Estimates, from a fitted model

compound | ML-estimated enthalpy of formation ΔH_f [eV per atom]
TiMg$_5$ 0.01
Ni$_6$Ge$_5$ -0.31
Cs$_{1.07}$Rb$_{0.93}$ -0.05
InBiS$_3$ -0.52
Na2Te2O7 -1.4
Ag$_2$CuF$_4$ -1.4
TlH$_9$Pd$_2$C$_4$ -0.02
Li$_4$Ge$_{2.5}$Si$_{2.5}$ -0.23